Estimated by a model fitted to DFT

Calculations on PdHg(110)/HfS2(0001) with ML-r2SCAN+rVV10 (remark: this method failed a lab check: work of separation) yield a work of separation per unit area of 0.5 J/m^2.
With ML-r2SCAN+rVV10, we obtain for PdCu3(110)/La2O2S(0001) (remark: this method failed a lab check: work of separation) a work of separation per unit area of 1.4 J/m^2.
With ML-r2SCAN+rVV10, we obtain for I-42d ZnSnP2(100) on F-43m AlP(110) a work of separation per unit area of 1.1 J/m^2.
Calculations on Imma BaAg2(121) on Fm-3m Cu(111) with ML-r2SCAN+rVV10 yield a work of separation per unit area of 1.9 J/m^2.
Calculations on Ti5Te4(110)/Ca2Ta2O7(100) with ML-r2SCAN+rVV10 (remark: this method failed a lab check: work of separation) yield a work of separation per unit area of 0.8 J/m^2.
With ML-r2SCAN+rVV10, we obtain for P-421m AgYTe2(001) on I4/mmm Rb2CaH4(001) a work of separation per unit area of 0.3 J/m^2.
With ML-r2SCAN+rVV10, we obtain for TlInTe2(110)/Sr2Sn(001) a work of separation per unit area of 1.2 J/m^2.
Calculations on Nb(111)/RbDyS2(10-14) with ML-r2SCAN+rVV10 (remark: this method failed a lab check: work of separation) yield a work of separation per unit area of 1.8 J/m^2.
With ML-r2SCAN+rVV10, we obtain for Be(10-11)/Ge(111) (remark: this method failed a lab check: work of separation) a work of separation per unit area of 2 J/m^2.
Calculations on Nb3B4(001)/CaMg2Sb2(0001) with ML-r2SCAN+rVV10 (remark: this method failed a lab check: work of separation) yield a work of separation per unit area of 1.9 J/m^2.
With ML-r2SCAN+rVV10, we obtain for Ag(111)/Pt2Si3(10-10) a work of separation per unit area of 1.9 J/m^2.
With ML-r2SCAN+rVV10, we obtain for Pm-3m YbHg(110) on Im-3m Ta(110) a work of separation per unit area of 2.7 J/m^2.
With ML-r2SCAN+rVV10, we obtain for LiPd(0001)/Zr2Se(010) a work of separation per unit area of 3 J/m^2.
Calculations on Ni(001) on ZrC(110) (rock salt structure) with ML-r2SCAN+rVV10 (remark: this method has passed no lab check, and failed one on pairs that react) yield an interface separation energy of 4.6 J/m^2.
Calculations on NbGa3(001)/Nb6C5(021) with ML-r2SCAN+rVV10 yield a work of separation per unit area of 3.3 J/m^2.
Calculations on PdCoO2(0001)/CrI3(0001) with ML-r2SCAN+rVV10 (remark: this method failed a lab check: work of separation) yield a work of separation per unit area of 1.6 J/m^2.
With ML-r2SCAN+rVV10, we obtain for CoGe(001)/Ti8C5(01-15) a work of separation per unit area of 3.6 J/m^2.
Calculations on fcc Co(111)/Bi2S3(100) with ML-r2SCAN+rVV10 (remark: this method failed a lab check: work of separation) yield a work of separation per unit area of 1.7 J/m^2.
With ML-r2SCAN+rVV10, we obtain for PtGe2(110)/Mg2GeO4(110) (remark: this method failed a lab check: work of separation) a work of separation per unit area of 1.7 J/m^2.
Calculations on Ta3B2(100)/CdSnAs2(101) with ML-r2SCAN+rVV10 (remark: this method failed a lab check: work of separation) yield a work of separation per unit area of 2.6 J/m^2.
With ML-r2SCAN+rVV10, we obtain for Mg(10-11)/VB(010) a work of separation per unit area of 3.2 J/m^2.
With ML-r2SCAN+rVV10, we obtain for the interface between Au(001) and Y2O3(110) (remark: this method failed a lab check: a work of adhesion's change between two substrates) an interface separation energy of 1 J/m^2.
With ML-r2SCAN+rVV10, we obtain for the interface between Ir(001) and Nb-terminated Nb2AlC(0001) (remark: this method has passed no lab check, and failed one on pairs that react) an interface separation energy of 7 J/m^2.
Calculations on the interface between Be(0001) and IrO2(100) with ML-r2SCAN+rVV10 (remark: this method has passed no lab check, and failed one on pairs that react) yield an interface separation energy of 5.2 J/m^2.